Predictions of a model fitted to DFT for real and hypothetical materials:

tetragonal ScGa₃P₄(110) (space group I4̄2m) was studied in ML-r²SCAN, where its surface energy σ equals 0.77 J/m2. Within ML-r²SCAN, the Ru–V antisite pair in tetragonal V₅Ru₄Fe (space group P4/mmm) (charge: 0) is found to have a total energy change on exchanging the positions of two nearby atoms of 0.28 eV. Within ML-r2SCAN+rVV10, monoclinic Na₂LaBiSe₄ (space group P2/m) is found to have an effective mass (holes) of 0.91 m₀. Sc₅Sn₃ in contact with c-BN(001) was studied in ML-r2SCAN with HSE06 band edges (remark: this method failed a lab check), where its electron Schottky barrier equals 3.10 eV. Within ML-HSE06, Al at the Ti position in orthorhombic TiFe₂Bi₂O₈ (space group Pnma) (remark: further charges may be stable) is found to have a (+/0) level relative to the valence band maximum of 0.39 eV. PtSb on GaN(10-10) was studied in ML-r2SCAN with HSE06 band edges (remark: this method failed a lab check), where its electron Schottky barrier equals 1.31 eV. Within an ML model of a dielectric-dependent hybrid+SOC, the junction between LaInO₃ and YInO₃, (001) orientation, at the in-plane lattice constant of Ba₀.₅Pb₀.₅TiO₃ (remark: this method failed a lab check) is found to have a VBO (LaInO₃ − YInO₃) of 0.12 eV. tetragonal Ba₄Pd₂Cu (space group I4̄2d) was studied in ML-r²SCAN, where its shear modulus equals 9.9 GPa. orthorhombic KY₂AgS₄ (space group Cmcm) (at 300 K) was studied in ML-r²SCAN, where its lattice contribution to thermal conductivity in the isotopically pure limit equals 2.05 W m⁻¹ K⁻¹. Within ML-r2SCAN+rVV10, monoclinic Al₄GeSe₇ (space group Pc) is found to have a m_e* of 0.65 m₀. Y₂O₃ on ML MoS₂ was studied in ML-r2SCAN with hybrid band edges (remark: a learned potential made the glass; this method failed a lab check), where its CBO (barrier for electrons) equals 3.39 eV. Within ML-r2SCAN+rVV10 with HSE06 band edges, the orthorhombic InGaN₂(100) [wurtzite (11-20)]/tetragonal MgF₂(110) heterojunction is found to have a VBO (InGaN₂ − MgF₂) of 4.79 eV.